# Values estimated by a neural network for possibly hypothetical materials

Task: estimate the ML-HSE06+SOC result for the Ge0.8125Si0.1875/Ga0.875In0.125As interface, coherently strained to (110)-oriented Ge (remark: this method failed a lab check).
Answer: hole barrier from the first layer into the second 0.39 eV